{"formula": "Pbcn dimolybdenum carbide (101)/Pmn21 Cu2CdSiSe4 (010) interface", "xc": "ML-r2SCAN+rVV10", "remark": "this method failed a lab check", "work of separation [J/m²]": 2.0}
{"formula": "TaPd2 on Si(111), with segregated Te", "xc": "ML-r2SCAN meta-GGA", "interface energy [J/m²]": 0.2}
{"formula": "β-Al0.75Ga1.25O3/β-Al1.5Ga0.5O3 on β-Al0.25In0.5Ga1.25O3(001)", "xc": "an ML model of a dielectric-dependent hybrid with spin–orbit coupling", "remark": "this method failed a lab check", "electron barrier from the first layer into the second [eV]": 0.6}
{"formula": "KZnMoF6", "sg": "Imma", "xc": "ML-r2SCAN+U", "electron effective mass [m_e]": 0.6}
{"formula": "tetragonal Pd6InZr", "sg": "P4/mmm, No. 123", "xc": "ML-r2SCAN meta-GGA", "bulk modulus [GPa]": 172}
{"formula": "1L gallium(II) sulfide/arsenic (0001)", "xc": "ML-r2SCAN+rVV10 with HSE06 band edges", "remark": "this method failed a lab check", "electron barrier [eV]": 0.8}
{"formula": "hexagonal La5Cu3NiPt", "sg": "P63/mmc, No. 194", "case": "(21-30) face", "xc": "ML-r2SCAN meta-GGA", "surface energy [J/m2]": 0.9}
{"formula": "cubic Pb2Nd2O7", "sg": "Fd-3m, No. 227", "xc": "ML-HSE06 hybrid DFT", "formation energy [eV/atom]": -2.1}
{"formula": "tungsten (110)/lanthanum scandate (100) (orthorhombic perovskite structure) stack", "xc": "ML-r2SCAN+rVV10 with HSE06 band edges", "electron barrier [eV]": 1.7}
{"formula": "CdAlAsSe", "sg": "Pmm2", "xc": "ML-r2SCAN+rVV10", "formation energy [eV/atom]": -0.6}
{"formula": "indium phosphide/Al0.875Ga0.125P0.5625Sb0.4375 interface, (001) orientation, at the in-plane lattice constant of ZnSe0.8125Te0.1875", "xc": "ML-HSE06 with spin–orbit coupling", "remark": "this method failed a lab check", "hole barrier from the first layer into the second [eV]": -0.3}
{"formula": "1L MoSSe (S side down)/Td-MoTe2", "xc": "ML-r2SCAN+rVV10", "unrelaxed work of separation [J/m²]": 0.3}
{"formula": "a-Ti0.72Ga0.28O1.353N0.338", "xc": "ML-r2SCAN meta-GGA", "remark": "a learned potential made the glass", "formation energy [eV/atom]": -2.3}
{"formula": "Nb3Cu on amorphous ZrO2", "xc": "ML-r2SCAN meta-GGA", "remark": "a learned potential made the glass", "unrelaxed work of separation [J/m²]": 2.9}
{"formula": "trigonal ordered HgTe0.5S0.5", "sg": "P3m1, No. 156", "xc": "ML-HSE06 hybrid DFT", "predicted band gap [eV]": 0.0}
{"formula": "CaPd2Si2", "sg": "I4/mmm", "xc": "ML-r2SCAN meta-GGA", "plasma frequency [eV]": 5.6}